Machine-learning estimates, not calculations

[ML-predicted r2SCAN+rVV10] NdPt2(111)/TiAl(001): work of separation = 3.89 J/m²
[ML-predicted r2SCAN+rVV10] Fm-3m YP(100) on F-43m InSb(100) (remark: this method failed a lab check: work of separation): work of separation = 0.68 J/m²
[ML-predicted r2SCAN+rVV10] Fm-3m Co2FeGa(111) on P63/mmc TaS2(0001): work of separation = 2.38 J/m²
[ML-predicted r2SCAN+rVV10] WC(10-10)/Nb3B2(100): work of separation = 5.29 J/m²
[ML-predicted r2SCAN+rVV10] HoMg(110)/HfMo2(111): work of separation = 3.35 J/m²
[ML-predicted r2SCAN+rVV10] interface between Au(111) and RuB2(210) (remark: this method has passed no lab check, and failed one on pairs that react): work of separation = 2.74 J/m²
[ML-predicted r2SCAN+rVV10] BaZrO3(110)/cubic C(110): work of separation = 1.94 J/m²
[ML-predicted r2SCAN+rVV10] CuBS2(110)/tetragonal ZrO2(001): work of separation = 1.06 J/m²
[ML-predicted r2SCAN+rVV10] GaP(100)/BiFeO3(11-20): work of separation = 1.59 J/m²
[ML-predicted r2SCAN+rVV10] HfSi2(010)/CaZrO3(010) (remark: this method failed a lab check: work of separation): work of separation = 1.57 J/m²
[ML-predicted r2SCAN+rVV10] interface between Na(110) and Si2N2O(110) (remark: this method failed its lab check): work of separation = 1.54 J/m²
[ML-predicted r2SCAN+rVV10] R-3m RbYS2(10-14) on R-3m KPrS2(10-14): work of separation = 0.97 J/m²
[ML-predicted r2SCAN+rVV10] Immm Na2PtO2(011) on R-3c LaAlO3(10-14): work of separation = 0.76 J/m²
[ML-predicted r2SCAN+rVV10] Tl(0001) on W5Si3(101) (W5Si3 structure) (remark: this method has passed no lab check, and failed one on pairs that react): work of separation = 1.7 J/m²
[ML-predicted r2SCAN+rVV10] R-3m PdCoO2(01-12) on P63/mmc WS2(0001) (remark: this method failed a lab check: work of separation): work of separation = 0.55 J/m²
[ML-predicted r2SCAN+rVV10] Fm-3m Al(100) on R-3m KErS2(0001) (remark: this method failed a lab check: work of separation): work of separation = 0.25 J/m²
[ML-predicted r2SCAN+rVV10] Pt2Ge3(100)/TaN(10-10) (P-6m2): work of separation = 1.69 J/m²
[ML-predicted r2SCAN+rVV10] Li(111)/Ti6O(0001): work of separation = 1.98 J/m²
[ML-predicted r2SCAN+rVV10] interface between Zn(0001) and GaN(11−20) (remark: this method failed its lab check): work of separation = 1.31 J/m²
[ML-predicted r2SCAN+rVV10] Ta(100)/BaSe3(001) (remark: this method failed a lab check: work of separation): work of separation = 3.35 J/m²
[ML-predicted r2SCAN+rVV10] CdZnTe2(100) [zincblende (110)]/Bi2SiO5(110): work of separation = 0.36 J/m²
[ML-predicted r2SCAN+rVV10] PrScO3(101)/Sb2S3(100): work of separation = 0.69 J/m²
[ML-predicted r2SCAN+rVV10] interface between Cu3Au(111) and B-terminated ScB2(11−21) (remark: this method has passed no lab check, and failed one on pairs that react): work of separation = 3.31 J/m²
[ML-predicted r2SCAN+rVV10] Li2Te(111)/Ba2ZnN2(101): work of separation = 0.76 J/m²